crystal & symmetry & system & method & remark & result \\
\hline
RbIn$_2$TiBr$_6$ & P$\bar{1}$, No. 2 & - & ML-r²SCAN+U+rVV10 & - & ΔH$_f$ -1.2 eV per atom \\
Cs$_2$RbKV$_2$O$_7$ & C2/m, No. 12 & - & ML-r2SCAN meta-GGA & - & ΔH$_f$ -2.5 eV per atom \\
Nb & P6/mmm & dilute Cr solute & ML-r2SCAN meta-GGA & - & impurity solution energy relative to its pure element 0.5 eV \\
(114) Zr$_4$OC surface & I4$_1$md, No. 109 & - & ML-r2SCAN meta-GGA & - & work function φ 3.4 eV \\
ScGaO$_3$ & R$\bar{3}$, No. 148 & - & ML-r2SCAN meta-GGA & - & r2SCAN high-frequency relative permittivity 4.3 \\
HfTiW2Si2 & P-3m1 & - & ML-r2SCAN meta-GGA & - & intrinsic resistivity at 300 K 33 μΩ-cm \\
Mg$_3$B$_4$O$_9$ & C2, No. 5 & zinc incorporated on the magnesium sublattice & an ML model of the study of a defect (r²SCAN+rVV10, against HSE06's band edges, with one trapped carrier's self-interaction removed) & further charges may be stable & mid-gap defect formation energy in the most favourable chemical-potential limit 0.2 eV \\
Cs2MnO2 & Ibam & - & ML-r2SCAN meta-GGA & without LO-TO splitting & highest Γ-point phonon frequency 508 cm^-1 \\
Ca$_7$PbNb$_{16}$O$_{32}$ & Cm, No. 8 & - & ML-r²SCAN+U & without LO-TO splitting & highest Γ-point phonon frequency 717 cm^-1 \\
ThCu$_2$P$_2$ (10$\bar{1}$1) grown on YCrO$_3$ (001) & - & - & ML-r²SCAN+rVV10 with HSE06 band edges & - & VBO (film relative to the substrate) 2.3 eV \\
Al$_{0.4375}$Ga$_{0.5625}$As$_{0.8125}$Sb$_{0.1875}$–In$_{0.4375}$Ga$_{0.5625}$As$_{0.125}$Sb$_{0.875}$ heterointerface, strained to InAs$_{0.625}$P$_{0.375}$ (001) & - & - & ML-HSE06+SOC & this method failed a lab check & VBO (first layer relative to the second layer) -0.6 eV \\
I4/mmm TiAl3(001) on Fm-3m Na2Te(110), fit 2 & - & - & ML-r²SCAN+rVV10 with HSE06 band edges & this method failed a lab check & Schottky barrier Φ$_n$ 0.4 eV \\
Ta$_3$Co$_2$Si & Fd$\bar{3}$m, No. 227 & - & ML-r2SCAN meta-GGA & - & incompressibility 235 GPa \\
C$_8$H$_{10}$Cu$_2$F$_4$N$_4$O$_2$ & P2$_1$/c, No. 14 & - & ML-r²SCAN+rVV10 & - & hole effective mass 7 m_0 \\
SrErMg2 & P4/mmm & - & ML-r2SCAN meta-GGA & - & elastic shear modulus 19 GPa \\
CuInW$_2$O$_8$ & C2/c, No. 15 & nickel incorporated on the copper sublattice, at the chemical potential limit most favorable to the defect & ML-r²SCAN with HSE06 band edges & further charges may be stable & formation energy (E$_F$ = E$_g$/2) 0.4 eV \\
gallium-arsenic-antimony glass (12 at.% Ga, 71 at.% As and 17 at.% Sb) & - & - & ML-r²SCAN+D3 & a learned potential made the glass & estimated bandgap energy with band tails omitted 1.3 eV \\
Ag3PrS3 & P-3m1 & - & ML-r2SCAN meta-GGA & 4f levels left out & estimated VBM–CBM gap 1.4 eV \\
a-ZrO$_2$ with a Ni$_3$Mo overlayer, with 7 O/nm² at the interface & - & - & ML-r2SCAN meta-GGA & a learned potential made the glass & unrelaxed W$_{ad}$ 2.8 J/m2 \\
ordered Sn$_{0.5}$Ge$_{0.5}$Te$_{0.25}$Se$_{0.25}$S$_{0.5}$ & C222$_1$, No. 20 & - & ML-HSE06 hybrid DFT & - & estimated VBM–CBM gap 0.9 eV \\
Hf$_2$Ca & I4/mmm, No. 139 & neutral calcium vacancy, Ca-rich growth conditions & ML-r2SCAN meta-GGA & - & ΔE$_f$ 1.6 eV \\
a-SiO$_2$ with a Pt$_3$Sr overlayer & - & - & ML-r2SCAN meta-GGA & a learned potential made the glass & unrelaxed W$_{ad}$ 1.2 J/m2 \\
MnB–Si (110) interface, with interfacial Ga & - & - & ML-r2SCAN meta-GGA & - & interface energy 2.1 J/m2 \\
(11$\bar{2}$) Fe$_7$In$_4$Se$_4$ surface & C2/m, No. 12 & - & ML-BEEF-vdW, on RPBE's structures & - & energy of adsorption E$_{ad}$ of hydrogen at the BEEF-vdW level -0.2 eV \\
VSb(PO$_4$)$_2$ & P2$_1$/m, No. 11 & - & ML-r²SCAN+U and HSE06 & - & static dielectric constant κ 11 \\
Be$_6$SnTe$_8$ & P$\bar{4}$2m, No. 111 & - & ML-r²SCAN+rVV10 & - & hole effective mass 0.4 m_0 \\
ordered K$_{0.5}$Li$_{0.5}$YS$_2$ & P$\bar{1}$, No. 2 & - & ML-HSE06 hybrid DFT & - & estimated VBM–CBM gap 3.1 eV \\
B24C3O2 & P212121 & - & ML-r²SCAN+rVV10 & - & average electron effective mass 1.4 m_0 \\
Ga$_8$FePt$_7$ & Cmmm, No. 65 & - & ML-r2SCAN meta-GGA & - & estimated VBM–CBM gap 0.0 eV \\
AgFe(SO$_4$)$_2$ & C2/m, No. 12 & - & ML-r²SCAN+U & - & average electron effective mass 18 m_0 \\
Al & P6$_3$/mmc, No. 194 & neutral vacancy, Al-rich growth conditions & ML-r2SCAN meta-GGA & - & ΔE$_f$ 0.7 eV \\
CsAu (110) grown on SrMg$_2$As$_2$ (10$\bar{1}$1) & - & - & ML-r²SCAN+rVV10 with HSE06 band edges & - & VBO (film relative to the substrate) -0.3 eV \\